amorphous 33.6Al₂O₃-26.4La₂O₃-40HfO₂ (mol%) by ML-r2SCAN+rVV10 (remark: a learned potential made the glass) -> Young modulus 110 GPa
AlTl₂In₂Cu₂Pd in #38 by ML-r²SCAN -> estimated energy band gap 0.00 eV
Cmcm KCuO2(010) on Fm-3m BaO(100) by ML-r2SCAN+rVV10 with HSE06 band edges -> valence band offset E_v(KCuO₂) − E_v(BaO) -1.38 eV
KCa₄(BO₃)₃ in #40, N_O, Δμ at the growth limit of lowest defect ΔH_f by ML-r2SCAN with HSE06 band edges (remark: further charges may be stable) -> formation energy with the Fermi level at midgap 1.44 eV
Nb₆PbTe in #63 by ML-r²SCAN -> estimated energy band gap 0.00 eV
amorphous Ge6S49As45 by ML-r2SCAN with HSE06's shift (remark: a learned potential made the glass; this method failed a lab check) -> estimated E_Tauc 1.84 eV
Ir in #225, isolated Ca solute atom by ML-r²SCAN -> impurity solution energy relative to its pure element 0.84 eV
Ba₆MnGa₂BiAu in #8 by ML-r²SCAN -> ħω_p 1.24 eV